Surrogate-model predictions

ML-estimated r²SCAN+rVV10 run on rhombohedral NaYS2(10-14) with an orthorhombic K2PtS2(011) overlayer finished: work of separation (WoS) = 0.39 J/m²
ML-estimated r²SCAN+rVV10 run on rhombohedral PtTe(0001) with a fcc Co(110) overlayer finished: work of separation (WoS) = 2.09 J/m²